Estimates for ideal, clean interfaces

At the estimated r²SCAN+rVV10 level, P-62m Pt2Ge(11-21) on P63/mmc Ti3Al(0001) shows a work of interfacial separation of 4.45 J/m². According to estimated r²SCAN+rVV10, P63/mmc Pt2Si3(0001) on Pnma Ir2Si(001) has a work of interfacial separation of 3.36 J/m². According to estimated r²SCAN+rVV10, Pnma HfSi(210) on P4/nmm Ta2Se(001) has a work of interfacial separation of 0.64 J/m². According to estimated r²SCAN+rVV10, the Ru(0001)–VSi₂(0001) interface (remark: this method has passed no lab check, and failed one on pairs that react) has a work of separation (WoS) of 5.35 J/m².